# Predictions of a model fitted to DFT for real and hypothetical materials (not simulated directly)

ML-r2SCAN run on La8In3Si4Ni4Pd2 (C2/m, No. 12) finished: plasma energy = 2.0 eV
ML-r2SCAN run on U6In6Ge3Ir2Rh (Cmmm, No. 65) finished: plasma energy = 1.6 eV
ML-r2SCAN run on Y3FeIn3Ni2 (Pc, No. 7) finished: plasma energy = 2.2 eV
ML-r2SCAN run on Ba9Al4Ag4Ge13 (R-3m, No. 166) finished: plasma energy = 1.6 eV
ML-r2SCAN run on Y3Mg3PtGe2 (R-3m, No. 166) finished: plasma energy = 2.6 eV
ML-r2SCAN run on Ti8VCrIn3Ga3 (I4/mmm, No. 139) finished: plasma energy = 1.9 eV
ML-r2SCAN run on Fe2Ni9Cu (R-3) finished: plasma energy = 5.8 eV
ML-r2SCAN run on Zr3TaNi2 (Fmm2, No. 42) finished: plasma energy = 2.9 eV